Approximate values from a learned model (not simulated directly):

Calculations on Ir migration by the vacancy mechanism in Ta3Co3Ir10 [I4/mmm] (path: the easiest) with ML-r²SCAN on a learned potential's paths yield a migration barrier of 2.39 eV.
With ML-r²SCAN on a learned potential's paths, we obtain for P diffusion via vacancies in AlPO₄ [I4/m, #87] (ion charge: 2, path: the easiest) a migration barrier of 2.15 eV.
With ML-r²SCAN on a learned potential's paths, we obtain for Mg diffusing interstitially in Ga₂IrMg [P2₁/c, #14] (path: the easiest) a migration barrier of 0.48 eV.
With ML-r²SCAN on a learned potential's paths, we obtain for Ba diffusion via vacancies in CuBa₂O₃ [Immm, #71] (ion charge: 2, path: the easiest) a migration barrier of 1.47 eV.
Calculations on N diffusion via vacancies in C₁₀H₈N₂O₄ [C2/c, #15] (ion charge: 2, path: the easiest) with ML-r²SCAN+rVV10 on a learned potential's paths yield a migration barrier of 1.23 eV.
Calculations on La migration by the interstitial mechanism in LaAsO3 [R3m] (charge: 3, path: the easiest) with ML-HSE06 on a learned potential's paths yield a migration barrier of 1.12 eV.
With ML-HSE06 on a learned potential's paths, we obtain for Zn diffusing interstitially in ZnBeSiSe₃O [P2₁, #4] (ion charge: 2, path: the easiest) a migration barrier of 0.45 eV.
Calculations on Sr migration by the vacancy mechanism in SrReO4 [C2/c] (charge: 2, path: the easiest) with ML-r²SCAN on a learned potential's paths yield a migration barrier of 1.42 eV.